This document contains no calculations or measurements, only machine-learned estimates of what each named method would give. Some random noise has been added.

If you need the relaxed interfacial work of separation for W(110) on Ti2N(111) (anti-rutile type) with hydrogen at an areal density of 5.2 nm^-2 where the two meet (remark: not checked against measurements), estimated DFT (r2SCAN) gives about 2.6 J m-2.
Going by estimated DFT (r2SCAN), the interfacial segregation energy (energy at the preferred interface site, taking the semiconductor interior as zero) for sodium at an interstitial site at the boundary between Si(100) and a film of Mo2B (remark: an idealized interface) should be -1.54 eV.
With exchange and correlation described by estimated hybrid DFT (HSE06), the pairing energy (neutral pair from neutral constituents, energy cost of separating the pair) for the P(Hf)-Ta(i) associate in monoclinic HZO (#7, compositionally ordered alloy) is 3.87 eV.
The entry for an interface holding fluorine at 6.2 atoms per nm² between Ba(110) and MgSiN2(100) (β-NaFeO2 type) (remark: not checked against measurements) records the estimated DFT (r2SCAN) interfacial work of separation as 1.3 J m-2.
